Estimated by a model fitted to DFT

We ran ML-predicted r2SCAN on Vac_{O}-mediated Br_{O} diffusion in monoclinic HfO₂ (P2₁/c) (charge state +1) and found that its migration barrier is 2.9 eV. We ran estimated HSE06 on S on C's site next to Te on C's site in 4H-SiC (P63mc) (remark: shallow levels aren't counted) and found that its ε(2+/1+) − Ev is 2.44 eV.